Compound; Symmetry; System; Functional; Remark; Result
ZnFe2Ir18Pt5Rh10; P3m1; -; ML-DFT (r2SCAN); -; predicted bandgap energy 0.00 eV
trigonal Be₈Ru₃Ni; P3m1, no. 156; -; ML-DFT (r2SCAN); -; compression modulus 210 GPa
monoclinic TiHfTe₄; P2/m, no. 10; -; ML-r2SCAN+rVV10; -; compression modulus 28.9 GPa
amorphous Fe45Ni46B9; -; -; ML-DFT (r2SCAN); "a learned potential made the glass; the modulus is about 15% above a fully relaxed glass's"; E 137 GPa
orthorhombic Zn₂IrSr; Cmcm, no. 63; -; ML-DFT (r2SCAN); -; ΔH_f -0.36 eV atom⁻¹
CuAu(101)/B-terminated Mo₂B(001) interface; -; -; ML-r2SCAN+rVV10; this method failed a lab check; work of separation W_sep 3.00 J/m²
K2TeBr6; Fm-3m; (110) surface, from the bulk band edges; ML-hybrid DFT (HSE06); -; VBM depth below vacuum 6.79 eV
interface of Ge with Si₀.₂₈₁₂₅Ge₀.₆₅₆₂₅Sn₀.₀₆₂₅ on GaAs(110); -; -; ML-HSE06 + SOC; this method failed a lab check; VBO (Ge relative to Si₀.₂₈₁₂₅Ge₀.₆₅₆₂₅Sn₀.₀₆₂₅) 0.12 eV
orthorhombic MoBa₃N₄; Pbca, no. 61; -; ML-DFT (r2SCAN); -; predicted bandgap energy 2.32 eV
55.1ZnO–32.6HfO₂–12.4Ga₂O₃ glass (mol%); -; -; ML-DFT (r2SCAN); a learned potential made the glass; static dielectric constant ε_0 14.9
amorphous ZrO₂–crystalline NbWC₂ interface, with 4.5 interfacial O atoms per nm²; -; -; ML-DFT (r2SCAN); a learned potential made the glass; unrelaxed work of separation 3.08 J/m²
cubic MoH₂; Fm3̄m, no. 225; -; ML-DFT (r2SCAN); -; predicted bandgap energy 0.00 eV
Na2Cu2Se3; C2/m; Cu and Na on each other's sites, charge: 0; ML-DFT (r2SCAN); -; formation energy of a close antisite pair 0.82 eV
rhombohedral Au₇Mo₂In₇; R3̄m, no. 166; -; ML-DFT (r2SCAN); -; compression modulus 100 GPa
Si₁₅As₁₁S₇₄ glass; -; -; ML-r2SCAN with HSE06's shift; "a learned potential made the glass; this method failed a lab check"; predicted E_Tauc 2.51 eV
tetragonal Gd₂Pr₂SrO₇; I4/mmm, no. 139; -; ML-hybrid DFT (HSE06); 4f levels left out; predicted bandgap energy 4.57 eV